Machine-learning estimates, not calculations

LaH₂(110) (Fm3̄m) deposited on SrZrO₃(001) (Pnma) by estimated r²SCAN+rVV10 (remark: this method failed a lab check: work of separation) => work of separation per unit area 1.29 J m⁻²
CuTe(001) (Pmmn) deposited on PbI₂(0001) (P6₃mc) by estimated r²SCAN+rVV10 (remark: this method failed a lab check: work of separation) => work of separation per unit area 0.21 J m⁻²
Pd(111)/Zr-ended orthorhombic perovskite-structured SrZrO₃(010) interface by estimated r²SCAN+rVV10 (remark: this method failed a lab check: a work of adhesion's change between two substrates) => interface separation energy 1.44 J m⁻²
MgAu(110) (Pm3̄m) deposited on TiO₂(112) (I4₁/amd) by estimated r²SCAN+rVV10 (remark: this method failed a lab check: work of separation) => work of separation per unit area 0.94 J m⁻²
TiN(001)/Si-ended 312 MAX-structured Ti₃SiC₂(0001) interface by estimated r²SCAN+rVV10 (remark: this method has passed no lab check, and failed one on pairs that react) => interface separation energy 1.8 J m⁻²
Ba₃P₁₄(010) (P2₁/c) deposited on Ca₃SnO(110) (Pm3̄m) by estimated r²SCAN+rVV10 => work of separation per unit area 0.9 J m⁻²
Pd₃B(001) (Pnma) deposited on SiC(110) (F4̄3m) by estimated r²SCAN+rVV10 (remark: this method failed a lab check: work of separation) => work of separation per unit area 3.4 J m⁻²
LaNbO₄(010) (C2/c) deposited on Rb₂S₃(010) (Cmc2₁) by estimated r²SCAN+rVV10 => work of separation per unit area 0.66 J m⁻²
Pnnm Zr2Se(100) on Cmcm ScSi(010) by estimated r²SCAN+rVV10 => work of separation per unit area 1.64 J m⁻²
Mo₃Si(110) (Pm3̄n) deposited on GaF₃(101̄4) (R3̄c) by estimated r²SCAN+rVV10 (remark: this method failed a lab check: work of separation) => work of separation per unit area 1.65 J m⁻²
AuSn₄(001) (Ccce) deposited on CoSi₂(111) (Fm3̄m) by estimated r²SCAN+rVV10 => work of separation per unit area 1.7 J m⁻²
Nb₂GaC(0001) (P6₃/mmc) deposited on ZrGe(010) (Pnma) by estimated r²SCAN+rVV10 => work of separation per unit area 3.83 J m⁻²
NbN(100) (Fm3̄m) deposited on Ba₂ZrO₄(001) (I4/mmm) by estimated r²SCAN+rVV10 (remark: this method failed a lab check: work of separation) => work of separation per unit area 0.69 J m⁻²
Pm-3m HoMg(100) on Fm-3m SrO(100) by estimated r²SCAN+rVV10 (remark: this method failed a lab check: work of separation) => work of separation per unit area 1.81 J m⁻²
Cmcm BaPd(010) on Immm RbO(001) by estimated r²SCAN+rVV10 (remark: this method failed a lab check: work of separation) => work of separation per unit area 0.18 J m⁻²
Sn(100)/CrB-structured TaB(101) interface by estimated r²SCAN+rVV10 (remark: this method has passed no lab check, and failed one on pairs that react) => interface separation energy 2.19 J m⁻²
RuSe₂(100) (Pa3̄) deposited on CrN(100) (Fm3̄m) by estimated r²SCAN+rVV10 => work of separation per unit area 0.97 J m⁻²
Cr₂AlC(0001) (P6₃/mmc) deposited on WC(101̄1) (P6̄m2) by estimated r²SCAN+rVV10 => work of separation per unit area 5.26 J m⁻²
MgPd(110) (Pm3̄m) deposited on Sr₂NI(101̄4) (R3̄m) by estimated r²SCAN+rVV10 (remark: this method failed a lab check: work of separation) => work of separation per unit area 0.95 J m⁻²
Ir(110) (Fm3̄m) deposited on SrCuAs(0001) (P6₃/mmc) by estimated r²SCAN+rVV10 (remark: this method failed a lab check: work of separation) => work of separation per unit area 1.69 J m⁻²
Pmmn Cu3Sn(100) on P63/mmc AuSn(10-10) by estimated r²SCAN+rVV10 => work of separation per unit area 1.36 J m⁻²
Nb₄N₅(100) (I4/m) deposited on TiSb₂(101) (I4/mcm) by estimated r²SCAN+rVV10 => work of separation per unit area 2.16 J m⁻²
C(0001) (P6₃/mmc) deposited on ZrGe₂(021) (Cmcm) by estimated r²SCAN+rVV10 => work of separation per unit area 0.41 J m⁻²
Pm-3n Nb3Sn(111) on I4/mmm Tb2O2Te(101) by estimated r²SCAN+rVV10 (remark: this method failed a lab check: work of separation) => work of separation per unit area 1.91 J m⁻²
YF₃(010) (Pnma) deposited on Mg₃NF₃(100) (Pm3̄m) by estimated r²SCAN+rVV10 => work of separation per unit area 0.59 J m⁻²
HfB₁₂(110) (Fm3̄m) deposited on Mn₅Ge₃(101̄0) (P6₃/mcm) by estimated r²SCAN+rVV10 => work of separation per unit area 3.66 J m⁻²
Im-3m Li(110) on P4/mbm Mo3B2(201) by estimated r²SCAN+rVV10 => work of separation per unit area 2.35 J m⁻²
CuSe₂(010) (Pnnm) deposited on TiGe₂(111) (Fddd) by estimated r²SCAN+rVV10 => work of separation per unit area 1.25 J m⁻²
P63/mmc Zr3Al3C5(0001) on Fm-3m LuS(100) by estimated r²SCAN+rVV10 => work of separation per unit area 1.72 J m⁻²
AuSn(0001) (P6₃/mmc) deposited on ZnS(101̄0) (P6₃mc) by estimated r²SCAN+rVV10 (remark: this method failed a lab check: work of separation) => work of separation per unit area 0.96 J m⁻²
P6/mmm VB2(10-12) on F-43m ZnTe(110) by estimated r²SCAN+rVV10 (remark: this method failed a lab check: work of separation) => work of separation per unit area 1.77 J m⁻²
Ni₃N(0001) (P6₃22) deposited on In(001) (I4/mmm) by estimated r²SCAN+rVV10 => work of separation per unit area 2.84 J m⁻²